Estimates for ideal, clean interfaces

* P6/mmm BaAg5(11-21) on I41md TaAs(001): ML-estimated r2SCAN+rVV10 separation work 2.1 J/m²
* Ti₂InN(101̄0)/Nb₂GaC(101̄0) interface: ML-estimated r2SCAN+rVV10 separation work 4.1 J/m²